1. AgCu2K3S6 (P-1): ML-r2SCAN+rVV10 (remark: without LO-TO splitting) ω_max(Γ) 460 cm^-1